SnTaO3N (Cm, #8)
functional: ML-DFT-r2SCAN
predicted band gap: 2.3 eV

La2WN4 (lanthanum tungsten nitride) (Pnma, #62), (100) surface
functional: ML-DFT-r2SCAN
E_surf: 1.0 J/m²

GdBiFe2O6 (gadolinium bismuth iron oxide) (P2_1/m, #11)
functional: ML-DFT-r2SCAN
predicted band gap: 1.6 eV

Ni5Zn4In intermetallic (P4/mmm, #123)
functional: ML-DFT-r2SCAN
bulk modulus: 160 GPa